ML estimates for known or invented materials

Formula	Space group	Method	me* [m₀]
monoclinic Cs3Sr2USe6	C2/m	ML-r2SCAN+rVV10	7
orthorhombic Mg3(GaF4)3(GaO3)	Cmc21	ML-DFT-r2SCAN	0.5
K2SnF6	P-3m1	ML-r2SCAN+U+rVV10	0.7
orthorhombic Zn(NH2)F	P212121	ML-r2SCAN+rVV10	0.5
monoclinic TlMgMnCl6	C2/c	ML-r2SCAN+U+rVV10	3
tetragonal Ba12Ga2Si3Sb16	P42/nmc	ML-r2SCAN+rVV10	0.7
triclinic ordered Ba0.5Sr1.5Si5O3N6	P1	ML-DFT-r2SCAN	0.7
orthorhombic BiAgAsS3	P212121	ML-DFT-r2SCAN	1.0
cubic K3TaSe4	I-43m	ML-r2SCAN+rVV10	1.1
tetragonal Cs2Mg4GeTe7	I-42m	ML-r2SCAN+rVV10	0.5
orthorhombic Rb6PtTe2	Immm	ML-HSE06 with spin-orbit coupling where it matters, over all directions	0.7
orthorhombic Ca2CrGaTe5	Cmc21	ML-r2SCAN+rVV10	0.5